Output of a DFT surrogate for materials that may not exist (not calculations).

Task: estimate the ML-r²SCAN result for rhombohedral Y8GaP3Se4 [R-3m].
Answer: compression modulus 80 GPa

Q: What does ML-r²SCAN give for tetragonal Ni5AuP (nickel gold phosphide) [P4/mmm]?
A: The compression modulus is 201 GPa.